# Properties predicted by machine learning for known or invented materials (not simulated directly)

We ran ML-r2SCAN+rVV10 with HSE06 band edges on an orthorhombic NiGe (101) contact to tetragonal BaWO4 (112), lattice match 3 (remark: this method failed a lab check) and found that its φ_Bn is 1.94 eV.